Within ML-DFT-r2SCAN, Y₂Sr₅O₈ (#12) is found to have a predicted band-gap energy of 4.0 eV.